Estimated by a model fitted to DFT

ferroelectric orthorhombic HfO₂, interstitial cobalt atom paired with a silicon substitutional on hafnium by surrogate hybrid DFT (HSE06) → binding energy for n-type limit, E_F = E_c (positive means attraction) 0.75 eV
beta-Ga2O3 [C2/m], Hf on Ga's site next to interstitial Cl by ML-predicted hybrid DFT (HSE06) → binding energy for (Hf_Ga–Clᵢ) (q = +1) from Hf_Ga (q = +1) + Clᵢ (q = 0) (positive means attraction) 0.25 eV